formula; method; remark; result
amorphous Si₀.₉₄Ti₀.₀₄Al₀.₀₂OxNy (N/(N+O) = 0.06); ML-r2SCAN meta-GGA; a learned potential made the glass; predicted gap with tail states 3.1 eV
a-ZrO₂ covered by Ru₃Os; ML-r2SCAN meta-GGA; a learned potential made the glass; unrelaxed work of separation 2.2 J/m²